ML-r²SCAN+rVV10 predicts that amorphous silicon-carbon-nitrogen-hydrogen (28 at.% Si, 25 at.% C, 33 at.% N and 14 at.% H, 2.098 g/cc) (remark: a learned potential made the glass) has a Young's modulus of 123 GPa.
ML-r²SCAN+rVV10 predicts that a-Te0.59Ge0.28As0.13 (remark: a learned potential made the glass) has a Young's modulus of 21.9 GPa.